Estimates, from a fitted model

For each compound: ML-estimated forbidden gap [eV]; ML-estimated bulk modulus [GPa]
PbH<sub>6</sub>N<sub>2</sub>Cl<sub>2</sub>, 3.95, 21
NaCeTe<sub>2</sub>, 1.81, 30
KYb<sub>2</sub>MgPO<sub>7</sub>, 3.99, 120
NaLa<sub>0.06</sub>Dy<sub>0.94</sub>O<sub>2</sub>, 5.70, 90
GaSb<sub>0.1</sub>As<sub>0.9</sub>, 1.13, 72
Cs<sub>4</sub>PdF<sub>6</sub> (space group R-3c), 3.18, 26
FeV(TeO<sub>4</sub>)<sub>2</sub>, 2.09, 63
Tl<sub>2</sub>FeAlSe<sub>4</sub>, 1.26, 29
AgCu<sub>2</sub>Ta<sub>0.97</sub>V<sub>0.03</sub>S<sub>4</sub>, 2.51, 36
Yb<sub>2</sub>Al<sub>2</sub>Co<sub>2</sub>O<sub>9</sub>, 2.56, 190
La<sub>2</sub>Ce<sub>3</sub>Ti<sub>2</sub>O<sub>13</sub>, 2.88, 150
Bi0.5Sc1.5Sn2O7, 3.77, 180
Bi<sub>1.39</sub>In<sub>0.61</sub>Se<sub>3</sub>, 0.67, 41
NaIn<sub>2</sub>SiAgS<sub>6</sub>, 2.76, 35
Mg<sub>0.25</sub>Mn<sub>0.75</sub>O, 3.89, 150
BaLi<sub>4</sub>Mo<sub>4</sub>WO<sub>17</sub>, 3.39, 45